Estimates for ideal, clean interfaces

## TaRu(111) [P4/mmm] on top of NbIr(101) [P4/mmm]
ML-predicted r2SCAN+rVV10 results
ideal work of separation: 4.48 J/m2

## TaRu(101) [P4/mmm] on top of HoHg(100) [Pm3̄m]
ML-predicted r2SCAN+rVV10 results
ideal work of separation: 3.23 J/m2

## AgGaTe₂(110) [I4̄2d] on top of AgAlO₂(101̄0) [P6₃/mmc]
ML-predicted r2SCAN+rVV10 results
ideal work of separation: 0.62 J/m2

## Ti₃AlN(111) [Pm3̄m] on top of V₂AlC(0001) [P6₃/mmc]
ML-predicted r2SCAN+rVV10 results
ideal work of separation: 5.36 J/m2

## NiF₂(110) [P4₂/mnm] on top of Te(101̄0) [P3₁21]
ML-predicted r2SCAN+rVV10 results
ideal work of separation: 0.28 J/m2

## MoSi₂(110) [I4/mmm] on top of Ni₃S₂(011̄2) [R32]
ML-predicted r2SCAN+rVV10 results
ideal work of separation: 3.23 J/m2

## Cu₃Ge(100) [Pmmn] on top of ZrRu(111) [Pm3̄m]
ML-predicted r2SCAN+rVV10 results
ideal work of separation: 3.66 J/m2

## CoB(210) [Pnma] on top of TbMg(100) [Pm3̄m]
ML-predicted r2SCAN+rVV10 results
ideal work of separation: 3.58 J/m2

## Pt(111) bonded to Ta₂C(0001)
ML-predicted r2SCAN+rVV10 results
remark: this method has passed no lab check, and failed one on pairs that react
ideal work of separation: 6.23 J/m2

## F-43m NiMnSb(100) on I4/mcm Ta2Si(101)
ML-predicted r2SCAN+rVV10 results
ideal work of separation: 3.97 J/m2

## BAsO₄(100) [I4̄] on top of PrBr₃(112̄0) [P6₃/m]
ML-predicted r2SCAN+rVV10 results
ideal work of separation: 0.26 J/m2

## V(110) bonded to NbSi₂(112̄1)
ML-predicted r2SCAN+rVV10 results
remark: this method has passed no lab check, and failed one on pairs that react
ideal work of separation: 4.69 J/m2